an ML model of the study of adsorption in HSE06 (starting from r2SCAN's structures) predicts that Mn31Bi29O(011) surface (#1) has an E_ads(Cl) from HSE06 of -1.3 eV.
ML-HSE06 + spin-orbit coupling gives InP0.4375Sb0.5625/Hg0.3125Cd0.0625Mg0.625S0.3125Se0.6875 on Zn0.5Cd0.5Se(001) (remark: this method failed a lab check) a barrier height for holes going from InP0.4375Sb0.5625 to Hg0.3125Cd0.0625Mg0.625S0.3125Se0.6875 of 1.7 eV.
ML-r2SCAN+rVV10 predicts that 1L hafnium disulfide/ruthenium aluminide (110) has an unrelaxed work of separation W_sep of 1.6 J/m².
ML-RPBE gives La5Sn2NTe(001) surface (#123) an E_ads(O) from RPBE of -1.3 eV.
ML-r2SCAN+rVV10 predicts that a-In0.89Si0.06Sn0.05O1.55 (remark: a learned potential made the glass) has an energy of formation of -1.9 eV/atom.
ML-r2SCAN predicts that an iridium contact to H-terminated diamond (110) has an interfacial energy of 2.0 J/m².
ML-r2SCAN predicts that the (010) surface of MgCu2O3(O2) (#63) has a WF of 5.8 eV.
ML-HSE06 predicts that Ra2TlSbPb2O12 (C2/c) has a predicted band gap of 2.3 eV.
ML-r2SCAN+rVV10 gives tetragonal lanthanum oxytelluride (103) deposited on rhombohedral bismuth ferrite (11-20) (remark: this method failed a lab check) an ideal work of separation of 1.5 J/m².
ML-r2SCAN+rVV10 predicts that cubic sodium sulfide (111) deposited on orthorhombic ScAlN2 (010) [wurtzite (10-10)] (remark: this method failed a lab check) has an ideal work of separation of 1.0 J/m².
ML-r2SCAN+rVV10 gives Na(CH4OAs2)Cl·H2O(100) surface (#5) (from the bulk band edges) a valence band maximum below the vacuum level of 5.4 eV.
ML-r2SCAN gives Co8Mo3Ir5PdRh15 (#123) an ω_p of 4.2 eV.
ML-r2SCAN and r2SCAN+rVV10 predicts that KLiSe (P4/nmm) has a high-frequency relative permittivity of 3.7.
ML-r2SCAN with HSE06 band edges predicts that an Ir2Si contact to InGaAs2 (001) (remark: this method failed a lab check) has an electron Schottky barrier of 0.0 eV.
ML-r2SCANh gives GaSb4Au3S12 (#47) a high-frequency relative permittivity of 9.
ML-r2SCAN gives BaCd2Ge3O9(001) surface (#2) a valence band maximum below the vacuum level of 6.2 eV.
ML-r2SCAN+rVV10 predicts that cubic silicon (100) deposited on cubic perovskite rubidium calcium fluoride (110) (remark: this method failed a lab check) has an ideal work of separation of 0.9 J/m².
ML-r2SCAN predicts that Ni2CoPd3 (R-3m) has a bulk elastic modulus of 188 GPa.
ML-r2SCAN predicts that TiAgAs (#63) has a rigidity modulus of 39 GPa.
ML-r2SCAN predicts that BaSnMn2O6(001) surface (#122) has a valence band maximum below the vacuum level of 3.7 eV.
ML-r2SCAN+rVV10 with HSE06 band edges predicts that I-4 ZnIn2Te4(100) on Fm-3m GeTe(111) has a barrier height for holes going from ZnIn2Te4 to GeTe of -1.1 eV.
ML-r2SCAN gives Ba8ZnPdPt2 (#65) a rigidity modulus of 8 GPa.
ML-r2SCAN predicts that Ga2GeO5(100) surface (#14) has a valence band maximum below the vacuum level of 8.0 eV.
ML-r2SCAN predicts that C12H8Br2HgN4 (#2) (at 300 K) has a κ_lat without phonon-isotope scattering of 1.0 W m⁻¹ K⁻¹.
ML-r2SCAN gives a-Al0.78La0.22O1.5 (remark: a learned potential made the glass) a predicted E_g (with band tails) of 4.1 eV.
ML-r2SCAN predicts that a-Ge0.94Zn0.06O1.94 (remark: a learned potential made the glass) has an ε_s of 6.0.
ML-HSE06 + spin-orbit coupling gives AlSb/Zn0.5Cd0.5Se on InP(001) (remark: this method failed a lab check) a barrier height for holes going from AlSb to Zn0.5Cd0.5Se of 1.4 eV.
ML-r2SCAN gives Sr2ErO3F (#129) a high-frequency relative permittivity of 3.3.
ML-r2SCAN+rVV10 predicts that trigonal magnesium bromide (0001) deposited on hexagonal SrAgP (10-10) (remark: this method failed a lab check) has an ideal work of separation of 0.2 J/m².
ML-HSE06 gives the (010) surface of CuMoPoO6 (P21212) (from the bulk band edges) a valence band maximum below the vacuum level of 8.3 eV.
ML-r2SCAN gives La18Y12B5Se25 (#162) an E_f of -1.9 eV/atom.
ML-HSE06 + spin-orbit coupling predicts that Cd0.625Mg0.375S0.1875Se0.8125/GaAs0.1875Sb0.8125 on InAs(001) (remark: this method failed a lab check) has a barrier height for holes going from Cd0.625Mg0.375S0.1875Se0.8125 to GaAs0.1875Sb0.8125 of -1.7 eV.